Neither calculated nor measured, every value below is a machine-learned model's estimate of what the named method would find. Some random noise has been added.

For a system consisting of the nearest-neighbour configuration of the Ag_i defect and an interstitial Nb atom in SiGe, ordered as zinc blende (the real alloy is random), the estimated HSE06 pair binding energy (energy of the isolated neutral defects minus that of the neutral pair) is about 0.5 eV.
Estimated sequential binding energy (energy with which the preformed neutral cluster holds one further neutral interstitial) for the defect in germanium made by adding F at an interstitial site to the vacancy-centred Te3V cluster (estimated HSE06): 1.9 eV.
Result for a single Na interstitial adjacent to a single Ti interstitial in Si (Fd-3m), estimated HSE06 level, neutral-pair binding energy (positive when the pair is more stable than its separate neutral parts): 1.06 eV.
System: the complex formed when one Fe atom in an interstitial position joins a dopant-vacancy complex of composition Ge4V in Si (remark: all defects neutral); functional: estimated HSE06; interstitial-to-cluster binding energy: 3.6 eV.
If you need the binding energy (separated minus paired, all defects neutral) for Ge (Fd-3m) with vanadium at an interstitial site sitting right next to substitutional H on the Ge site, estimated HSE06 gives 2.2 eV.
The estimated HSE06 result for the incremental binding energy (separate cluster and interstitial minus the combined complex, all neutral) of one W atom in an interstitial position attached to a vacancy decorated with two Ga on adjacent substitutional sites in silicon is about 2.8 eV.
Based on estimated HSE06, the complex binding energy (sum of the two neutral formation energies minus that of the neutral pair) for SiGe, ordered as zinc blende (the real alloy is random) containing W on the Ge sublattice and the S_i defect as nearest neighbours is estimated at about 1.3 eV.
For a pair of adjacent defects in SiGe, ordered as zinc blende (the real alloy is random) comprising Ag at an interstitial site and La at a site normally held by Ge, we find the estimated HSE06 neutral-pair binding energy to be 2.72 eV.
In estimated HSE06, the pairing energy (isolated neutral defects minus neutral pair, positive if bound) associated with substitutional B on the Si site with Cd on the Ge sublattice as its nearest neighbour in SiGe is about 0.57 eV.
Question: For the Nb_i defect attached to the dopant-decorated vacancy C2V in Si, what is the trap binding energy (last interstitial only, all species neutral, positive if trapped) in estimated HSE06? Answer: about 4.0 eV.
If you need the pair stabilization energy (energy saved by combining two neutral defects into a neutral complex) for interstitial Cr and Cu on a host lattice site side by side in silicon, estimated HSE06 gives 2.3 eV.
For the interstitial-to-cluster binding energy of the vacancy-dopant cluster GeV in silicon with the Sc interstitial attached (remark: all defects neutral), estimated HSE06 yields about 3.5 eV.
The incremental binding energy (separate cluster and interstitial minus the combined complex, all neutral) for one Ta atom in an interstitial position bound to a vacancy whose nearest neighbours include one Bi in Ge, according to estimated HSE06, is 2.6 eV.
